ML-DFT-r2SCAN predicts that AgHg(SO4)2 (C2/m) has a low-frequency dielectric constant of 11.8.
ML-r2SCAN+U, with HSE06's ε∞ gives Li₅Mn₃As₂O₁₀ (P1) a low-frequency dielectric constant of 12.1.
ML-r2SCAN and r2SCAN+rVV10 predicts that BaInAlTe4 (P4/nbm) has a low-frequency dielectric constant of 10.3.
ML-r2SCAN and r2SCAN+rVV10 predicts that MoP3S5 (R3m) has a low-frequency dielectric constant of 8.7.
ML-DFT-HSE06 gives TiTaN3 (C2/c) a low-frequency dielectric constant of 82.
ML-r2SCANh gives Ga₁₀Si₆Bi₈O₃₉ (P2₁) a low-frequency dielectric constant of 15.5.
ML-r2SCANh gives BaCu₂P₂S₆ (P1̄) a low-frequency dielectric constant of 9.5.
ML-r2SCAN and r2SCAN+rVV10 predicts that CaMgBe₂Zn₂Hg₂Se₈ (I4̄2m) has a low-frequency dielectric constant of 11.3.
ML-DFT-r2SCAN predicts that Li2Nb4O11 (C2/m) has a low-frequency dielectric constant of 29.2.
ML-DFT-r2SCAN gives Zn₂Si₃O₈ (P4₃32) a low-frequency dielectric constant of 8.3.
ML-r2SCAN and r2SCAN+rVV10 gives Sr₆Te₅S (C2/m) a low-frequency dielectric constant of 10.8.
ML-r2SCANh predicts that Ba₂PdIrO₆ (C2/m) has a low-frequency dielectric constant of 17.0.
ML-r2SCAN and r2SCAN+rVV10 predicts that Pb₂BiVO₆ (Cmc2₁) has a low-frequency dielectric constant of 27.2.
ML-DFT-r2SCAN gives CaSiO₄ (I4₁/a) a low-frequency dielectric constant of 8.9.
ML-r2SCAN+U and HSE06 gives Cs₃BO₃ (R3̄c) a low-frequency dielectric constant of 9.0.
ML-PBEsol+U gives MnTiO3 (R-3) a low-frequency dielectric constant of 24.2.